glassy As8Ge10Sb18Te64 by ML-r²SCAN+D3 (remark: a learned potential made the glass) → energy of formation per atom 0.04 eV/atom
Co6PtRh4O (Pm) by ML-r2SCAN → shear elastic modulus 83 GPa
CsNdCaTe3 (Cmcm) by ML-r²SCAN and r²SCAN+rVV10 → ion-clamped dielectric constant 5.65
Ca13Cd4O17 (P4/mmm) by ML-r2SCAN → effective mass of electrons 0.39 m₀
yttrium oxide (P-3m1), hydrogen interstitial defect (H_i), at the defect's most favorable μ limit by ML-r²SCAN with HSE06 band edges (remark: further charges may be stable) → defect formation enthalpy with the Fermi energy at midgap 1.50 eV
LaBe2C2(010) (Cm) by ML-r2SCAN → O adsorption energy (r2SCAN) -2.61 eV
Mg3Mo2O8(TeO3) (C2/m) by ML-HSE06, on the structure from r²SCAN → ion-clamped dielectric constant 3.55
Cr(110) on top of PdCoO2(01−12) by ML-r²SCAN+rVV10 (remark: this method failed a lab check) → work of interfacial separation per unit area 3.45 J m⁻²
germanium monosulfide (R3m) by ML-r2SCAN → effective mass of a hole (m*_h) 0.314 m₀
Fm-3m KF(100) on Fm-3m PbF2(111), fit 3 by ML-r²SCAN+rVV10 with HSE06 band edges → valence band lineup (film measured from the substrate) -1.46 eV
a-Hf0.9Ba0.1O1.63N0.18/InAs by ML-r²SCAN with hybrid band edges (remark: a learned potential made the glass; this method failed a lab check) → electron barrier height 3.23 eV
AlGaN (Al fraction 0.125)/CdZnO (Cd fraction 0.25) interface, coherently strained to (0001)-oriented GaN by ML-HSE06+SOC (remark: this method failed a lab check) → valence band lineup (first layer measured from the second layer) -0.30 eV
CaRe2 (P63/mmc) by ML-r2SCAN → free-carrier plasma frequency 4.21 eV
BaIn2Te4 (I422), arsenic dopant on a tellurium site (As_Te) by ML-HSE06 (remark: further charges may be stable) → trap level E_t − E_v (1-/0) 0.51 eV
film of La2BiO2(101) on ZnGeP2(101) by ML-r²SCAN+rVV10 (remark: this method failed a lab check) → interface separation energy 1.03 J m⁻²
ScCu2IrP (P4/mmm) by ML-r2SCAN → bulk elastic modulus 165 GPa
AuIn5S8 (F-43m) by ML-HSE06 → estimated bandgap 0.43 eV
ScAl2Si2 (P-3m1), (10-10) surface by ML-r2SCAN → E_vac − E_F 3.48 eV
Ba3Sc2WO9(01-12) (P-3m1), from the bulk band edges by ML-HSE06 → VBM depth below vacuum 6.16 eV
HoInSe2 (R3m), holmium vacancy (V_Ho) by ML-HSE06 (remark: further charges may be stable; 4f levels left out) → trap level E_t − E_v (1-/0) 0.00 eV
amorphous SiO2/HfO2 with an oxide layer of 50% Nd and 50% Ta by ML-r2SCAN (remark: a learned potential made the glass; this method failed a lab check; the HfO2 is largely crystalline) → V_t shift -0.300 V
YScGe2O7 (P1) by ML-r²SCAN+U → effective mass of electrons 0.49 m₀
Sr2CeV2O7 (I4/mmm) by ML-r²SCAN+U → estimated bandgap 0.06 eV
Zr4Ti3Ge9N4 (C2/m) by ML-r²SCAN+rVV10 → bulk elastic modulus 148 GPa